* thallium holmium tungsten oxide (TlHoW₂O₈) in #15, (001)-oriented surface, from the bulk band edges: ML-DFT-HSE06 (remark: 4f levels left out) ionization potential 7.9 eV
* zinc silicate(001) in #14, from the bulk band edges: ML-DFT-HSE06 ionization potential 8.7 eV
* CuHTaO₄(112̄0) in #148, from the bulk band edges: ML-DFT-r2SCAN ionization potential 7.3 eV
* chalcopyrite MgSiSb₂(110), from the bulk band edges: ML-DFT-HSE06 ionization potential 5.0 eV
* BaSc2Si2O8 in R-3, (14-50) surface, from the bulk band edges: ML-DFT-r2SCAN ionization potential 7.3 eV
* RbSbB₂O₆(010) in #9, from the bulk band edges: ML-DFT-HSE06 ionization potential 8.5 eV
* magnesium mercury zinc oxide (Mg₂HgZnO₄) in #121, (110)-oriented surface, from the bulk band edges: ML-DFT-HSE06 ionization potential 6.6 eV
* strontium pyroniobate(112̄) in #2, from the bulk band edges: ML-DFT-r2SCAN ionization potential 7.2 eV
* Y₄GeO₈(100) in #62, from the bulk band edges: ML-DFT-HSE06 ionization potential 6.6 eV
* magnesium nickel oxide (Mg₂Ni₃O₈) in #12, (110)-oriented surface, from the bulk band edges: ML-DFT-HSE06 ionization potential 8.2 eV
* Be2Al4GeSiN8 in P1, (001) surface, from the bulk band edges: ML-DFT-HSE06 ionization potential 6.9 eV
* sodium phosphate monobasic(110) in #43, from the bulk band edges: ML-DFT-r2SCAN ionization potential 7.7 eV